Learned estimates of DFT results for possibly hypothetical materials.

With ML-DFT-r2SCAN, we obtain for N<sub>7</sub>Si<sub>4</sub>SrYb [P6<sub>3</sub>mc] (evaluated at temperature T = 300 K) an isotopically pure lattice thermal conductivity of 9.9 W/(m K).
With ML-DFT-r2SCAN, we obtain for the (01-12) surface of Be3AlTa4As7 [P3m1] a surface energy of 1.23 J/m².
With ML-r2SCAN with HSE06 band edges, we obtain for Ni on Sr's site in Sr3Ga2P4 [C2/c] (in the growth that favours it most) (remark: further charges may be stable) a formation energy with Fermi level in mid gap of 1.80 eV.
Calculations on the (111) surface of CaIr3 [Pm-3m] with ML-DFT-r2SCAN yield a surface energy of 1.19 J/m².